Within ML-r2SCAN with HSE06's shift, amorphous Al47Si42Ca11 oxide (remark: a learned potential made the glass; this method failed a lab check) is found to have an estimated Tauc gap of 6.4 eV.

Within ML-r2SCAN with HSE06's shift, non-crystalline (Nb2O5)0.274(TiO2)0.519(La2O3)0.207 (remark: a learned potential made the glass; this method failed a lab check) is found to have an estimated Tauc gap of 4.3 eV.